| crystal | space group | functional | shear modulus [GPa] |
|---|---|---|---|
| Ba2PtSi3 | Pmm2 | ML-r2SCAN | 38.0 |
| SrRh2GeAs | I4mm | ML-r2SCAN | 48.0 |
| BaB2Sn | Pbam | ML-r2SCAN | 39.1 |
| Al2MoN4 | R-3 | ML-r2SCAN+rVV10 | 63 |